Surrogate-model predictions for known or invented materials:

ML-DFT (r2SCAN) run on monoclinic Cu4Ca3Ge4 in C2/m finished: real permittivity ε′ at 633 nm = -2.3
ML-DFT (r2SCAN) run on orthorhombic Ca4Mg2Mn2PPd18 in Pmn2_1 finished: real permittivity ε′ at 633 nm = -3.1